Mg4C3NpN8 in P-1, triclinic by ML-DFT (r2SCAN) => me* 10 m₀
CeO2 (cerium(IV) oxide) in P21/m, monoclinic by ML-DFT (r2SCAN) => me* 18 m₀